Estimates for ideal, clean interfaces

Q: What does ML-estimated r2SCAN+rVV10 give for a film of Pm-3n W (100) on Fd-3m LaPt2 (100)?
A: The work of separation is 3.85 J/m².

Task: estimate the ML-estimated r2SCAN+rVV10 result for a film of P63/mmc Co (0001) on Fm-3m KI (110) (remark: this method failed a lab check: work of separation).
Answer: work of separation 0.54 J/m²

Task: estimate the ML-estimated r2SCAN+rVV10 result for P63/mmc Ho(10-10) on Cmcm YGe3(010).
Answer: work of separation 3.35 J/m²

Task: estimate the ML-estimated r2SCAN+rVV10 result for a film of R-3m PtCoO2 (0001) on P-3m1 ZrSe2 (0001) (remark: this method failed a lab check: work of separation).
Answer: work of separation 2.42 J/m²

Task: estimate the ML-estimated r2SCAN+rVV10 result for a film of Pnma BeAl2O4 (010) on Pm-3m CsHgF3 (100).
Answer: work of separation 2.3 J/m²

Q: What does ML-estimated r2SCAN+rVV10 give for Fm-3m Pd(110) on Fm-3m MgO(100) (remark: this method failed a lab check: work of separation)?
A: The work of separation is 1.14 J/m².

Task: estimate the ML-estimated r2SCAN+rVV10 result for a film of I4/mmm TiAl3 (001) on Cmcm ZrSi2 (001).
Answer: work of separation 3.15 J/m²

Task: estimate the ML-estimated r2SCAN+rVV10 result for Fm-3m Pt(111) on R-3m RbNdSe2(10-11) (remark: this method failed a lab check: work of separation).
Answer: work of separation 1.19 J/m²

Task: estimate the ML-estimated r2SCAN+rVV10 result for a film of Cmcm NiB (010) on Fdd2 Ba3P4 (100) (remark: this method failed a lab check: work of separation).
Answer: work of separation 1.68 J/m²

Q: What does ML-estimated r2SCAN+rVV10 give for a film of P42/mnm MnF2 (100) on Pca21 HfO2 (100)?
A: The work of separation is 1.39 J/m².

Q: What does ML-estimated r2SCAN+rVV10 give for a film of P63/mmc Dy (0001) on Cmcm TiSi2 (010)?
A: The work of separation is 3.48 J/m².

Task: estimate the ML-estimated r2SCAN+rVV10 result for a film of C2/c V2Se9 (110) on P-3m1 MgO2H2 (0001).
Answer: work of separation 0.23 J/m²